orthorhombic Sr12Pa4As3P9O4 (space group P21212, #18) by ML-r2SCAN+rVV10 → electron effective mass m* 2.05 m₀
Ca3HgSb2Cl2O8 (space group C2) by ML-r2SCAN meta-GGA → electron effective mass m* 0.48 m₀
tetragonal Ca2ZnF6 (space group I4/mmm, #139) by ML-r2SCAN meta-GGA → electron effective mass m* 0.62 m₀
monoclinic Sr2GaAg3Ge6O18 (space group C2/c, #15) by ML-r2SCAN meta-GGA → electron effective mass m* 7.7 m₀